# A fitted model's guesses for real and hypothetical materials (not simulated directly)

Task: estimate the ML-HSE06 result for hexagonal Sb$_3$Mg$_2$H$_9$ (P6$_3$/mmc, no. 194).
Answer: estimated band gap 2.38 eV

Q: What does ML-r2SCAN give for cubic LiCaF$_3$ (Pm-3m, no. 221)?
A: The static dielectric constant is 20.7.